Calculated results with some random noise added

## CdTe [F-43m], Sb migration by the interstitial mechanism, zinc-blende, charge +3
approximate r²SCAN results
migration barrier (in all three dimensions): 0.51 eV

## BN [P63/mmc, #194], Be_i migration, hexagonal, q = +2
approximate r²SCAN results
migration barrier (within the (0 0 1) plane): 0.24 eV

## GeO2 [P3121], Pt migration by the interstitial mechanism, α-quartz, charge 0
approximate HSE06 results
migration barrier (along [0 0 1]): 0.3 eV

## SiC [P63mc, #186], Ar_i migration, 4H, q = 0
approximate r²SCAN results
remark: At the highest saddle the closed shell isn't the lowest electronic state
migration barrier (within the (0 0 1) plane): 2.69 eV